# Approximate values from a learned model for real and hypothetical materials

Cd3ZnSe4 [P-43m] by ML-r2SCAN (remark: without LO-TO splitting) => ω_max(Γ) 201 cm⁻¹
Li2AcInSe2O2 [P3] by ML-r2SCAN+rVV10 (remark: without LO-TO splitting) => ω_max(Γ) 597 cm⁻¹
SrCuIn5 [P21/m] by ML-r2SCAN (remark: without LO-TO splitting) => ω_max(Γ) 178 cm⁻¹
Y5Mg9Ir3RhAu3 [C2/m] by ML-r2SCAN (remark: without LO-TO splitting) => ω_max(Γ) 288 cm⁻¹
NiCr(AsO4)2 [P21/m] by ML-PBEsol+U (remark: without LO-TO splitting) => ω_max(Γ) 909 cm⁻¹
tribasic sodium phosphate (Na3PO4) [P-43n] by ML-r2SCANh (remark: without LO-TO splitting) => ω_max(Γ) 1058 cm⁻¹
Fe6Zn2CN [P4/mmm] by ML-r2SCAN (remark: without LO-TO splitting) => ω_max(Γ) 766 cm⁻¹
FrRb2As [I4/m] by ML-r2SCANh (remark: without LO-TO splitting) => ω_max(Γ) 125 cm⁻¹